Q: What does ML-HSE06 give for RbCa2(HPO4)(H2PO4)3·2H2O [No. 1]?
A: The optical permittivity ε_opt is 2.32.

Q: What does ML-r2SCAN give for Ti6ZnPt5 [No. 12]?
A: The intraband plasma frequency is 3.50 eV.

Q: What does ML-r2SCAN+rVV10 give for tantalum(110) in contact with platinum silicide (210) (remark: this method failed a lab check)?
A: The W_sep is 3.89 J m⁻².

Task: estimate the ML-r2SCAN result for the (001) surface of LiCu5Ta2O8 [Pm].
Answer: surface energy σ 0.61 J m⁻²

Q: What does ML-r2SCAN+rVV10 give for RbLaCdSe3 [Cmcm]?
A: The CBM effective mass is 0.33 m_0.

Task: estimate the ML-r2SCAN result for BaGd2CuO5 [Pnma].
Answer: CBM effective mass 12.0 m_0

Task: estimate the ML-r2SCAN result for Sm6Ga8Si4W9 [No. 14].
Answer: intraband plasma frequency 1.72 eV

Q: What does ML-r2SCAN on a learned potential's paths give for magnesium vacancy migration in Mg3In8Sn9O33 [No. 42] (ion charge: 2, path: the easiest)?
A: The diffusion barrier is 3.14 eV.